Neural-network predictions for known or invented materials:

| Crystal | Space group | System | Theory | Remark | Result |
|---|---|---|---|---|---|
| AgCd2GaSe4 | P-1, #2 | neutral cadmium-site vacancy, cadmium-rich environment | ML-r2SCAN+rVV10 | - | formation enthalpy 2.82 eV |
| Ni2Bi3BO8 | P-1, #2 | - | ML-r2SCAN+U | - | K_0 76 GPa |
| Pa2Se5 | C2/c | interstitial Se, in the growth that favours it most | ML-r2SCAN+rVV10 with HSE06 band edges | further charges may be stable | defect formation enthalpy with the Fermi energy at midgap 1.52 eV |
| Zr4BN2 | Pmm2, #25 | - | ML-r2SCAN meta-GGA | - | estimated energy gap 0.00 eV |
| LiCuAuF7 | P1, #1 | - | ML-r2SCAN meta-GGA | - | conduction-band effective mass 6.9 m_0 |
| KHfSc2O8(010) slab | Cmc21, #36 | from the bulk band edges | ML-HSE06 hybrid DFT | - | valence band maximum below the vacuum level 5.39 eV |
| a-SiO2 with a Zr3Ba metal gate | - | - | ML-r2SCAN meta-GGA | a learned potential made the glass; this method failed a lab check | effective work function of the metal on the dielectric 2.84 eV |
| LaIn2TaO8 | Cmmm, #65 | - | ML-r2SCAN meta-GGA | without LO-TO splitting | highest Γ-point phonon frequency 826 1/cm |
| Ti8C2N | C2/m, #12 | - | ML-r2SCAN meta-GGA | - | ħω_p 2.24 eV |
| ZnTe | R-3 | (01-12) surface | ML-r2SCAN+rVV10 | - | surface energy 0.30 J/m2 |
| Cu2CdGeTe4(001) slab | I-4, #82 | - | ML-r2SCAN meta-GGA | - | electron work function 4.75 eV |
| AlGaN2 (0001) contacted by Mo3Si | - | - | ML-r2SCAN with HSE06 band edges | this method failed a lab check | E_c − E_F at the interface 1.60 eV |
| amorphous Si–Ba–Al–B–O (28.1 at.% Si, 3.5 at.% Ba, 2.1 at.% Al, 1.4 at.% B and 64.9 at.% O) | - | - | ML-r2SCAN+rVV10 | a learned potential made the glass | density 2.64 g/cm^3 |
| Ba2HoIn | Fm-3m | - | ML-r2SCAN meta-GGA | - | enthalpy of formation -0.20 eV per atom |
| BL In2S5 | - | - | ML-r2SCAN+rVV10 | this method failed a lab check | energy per unit area required to separate the layers 0.380 J/m2 |
| CaZrO3 (001)/Cr (110) interface | - | - | ML-r2SCAN+rVV10 with HSE06 band edges | - | E_c − E_F at the interface 1.05 eV |
| BeAl3As3S | Pmn21 | - | ML-HSEsol | - | static ε_r 9.5 |
| Al3BiSe2(10-1) slab | C2/c, #15 | - | ML-r2SCAN meta-GGA | - | surface energy 0.27 J/m2 |
| Sm2PdPb | P4/mmm, #123 | neutral palladium-site vacancy, palladium-rich environment | ML-r2SCAN meta-GGA | - | formation enthalpy 1.63 eV |
| rhombohedral TlBiTe2 (10-14) contacted by D88 Ti5Si3 (10-10) | - | - | ML-r2SCAN+rVV10 with HSE06 band edges | this method failed a lab check | E_c − E_F at the interface -0.31 eV |
| Cu2Hg3SiS6 | P2221 | - | ML-HSE06 hybrid DFT | - | estimated energy gap 1.26 eV |
| orthorhombic PdSe2 (001) contacted by orthorhombic Mo2C (010) | - | - | ML-r2SCAN+rVV10 with HSE06 band edges | this method failed a lab check | E_c − E_F at the interface 0.37 eV |
| La24Zn12CuAg | P31m, #157 | - | ML-r2SCAN meta-GGA | - | enthalpy of formation -0.20 eV per atom |
| amorphous ZrIrTi (atomic ratio Zr:Ir:Ti = 66:30:4) | - | - | ML-r2SCAN meta-GGA | a learned potential made the glass | density 9.89 g/cm^3 |
| β-(Al0.75Ga0.25)2O3–β-Ga2O3 heterointerface (substrate: β-In0.25Ga1.75O3(−201)) | - | - | an ML model of a dielectric-dependent hybrid+SOC | this method failed a lab check | VBM of β-Al1.5Ga0.5O3 relative to β-Ga2O3 -0.31 eV |
| LaScO3 (010)/Cu (111) interface | - | - | ML-r2SCAN+rVV10 | this method failed a lab check | reversible work per unit area to separate the interface into two free surfaces 1.24 J/m2 |
| MgZn2MoO6 | R3, #146 | - | ML-r2SCAN meta-GGA | - | conduction-band effective mass 2.02 m_0 |
| La2PbSe5(100) slab | Pnma, #62 | from the bulk band edges | ML-HSE06 hybrid DFT | - | valence band maximum below the vacuum level 5.05 eV |
| Hf8C4Au3 | C2/m, #12 | - | ML-r2SCAN meta-GGA | - | estimated energy gap 0.00 eV |
| CsK2Sb | Fm-3m | Ge on Sb's site | ML-HSE06 hybrid DFT | further charges may be stable | (-/0) CTL above the VBM 1.23 eV |
| ZnTiO3 (0001)/Ir (001) interface | - | - | ML-r2SCAN+rVV10 | this method failed a lab check | reversible work per unit area to separate the interface into two free surfaces 1.34 J/m2 |
| YAgPbS4 | Imma, #74 | - | ML-HSE06 hybrid DFT | - | high-frequency relative permittivity 7.41 |